{"compound": "amorphous Mg-Si-O-N (cation ratio Mg:Si = 51:49, N/(N+O) = 0.59)", "method": "ML-r²SCAN+rVV10", "remark": "a learned potential made the glass", "energy of formation ΔEf [eV atom⁻¹]": -1.88}
{"compound": "amorphous Sn–As–Sb–Se (21 at.% Sn, 55 at.% As, 3 at.% Sb and 21 at.% Se)", "method": "ML-r²SCAN+rVV10", "remark": "a learned potential made the glass", "energy of formation ΔEf [eV atom⁻¹]": -0.03}
{"compound": "amorphous B–Te–Se–S (12 at.% B, 26 at.% Te, 20 at.% Se and 42 at.% S)", "method": "ML-r²SCAN+rVV10", "remark": "a learned potential made the glass", "energy of formation ΔEf [eV atom⁻¹]": -0.10}
{"compound": "amorphous Fe57Mg26B17 oxide", "method": "ML-r²SCAN+rVV10", "remark": "a learned potential made the glass", "energy of formation ΔEf [eV atom⁻¹]": -2.37}